Estimated by a model fitted to DFT

At the surrogate HSE06 level, substitutional K on the Hf sublattice next to P replacing a Hf atom in polar orthorhombic HfO2 (remark: shallow levels aren't counted) shows a transition level above valence band (-4/-6) of 5.6 eV.